Estimates, from a fitted model

For each compound: ML-estimated refractive index n; ML-estimated enthalpy of formation from the elements [eV atom⁻¹]; ML-estimated volume per atom [Å^3]
K0.97Na0.03AlCO4, 1.50 -2.48 14.20
K₃TlC₆N₆, 1.46 -0.05 22.6
BaTl2H12S2O14, 1.61 -1.31 11.77
SrGe₄S₉, 2.31 -0.74 23.7
ScCd2Cl7, 1.78 -1.75 26.0
B₂Ge₃Mg₃O₁₂, 1.74 -2.56 10.00
Ba3In2(SiO4)3 [Ia-3d], 1.81 -3.01 13.57
PdBrF, 2.36 -0.97 19.71